compound	space group	theory	bulk modulus K [GPa]
BaCd₂O₃	#36	ML-r2SCAN+rVV10	85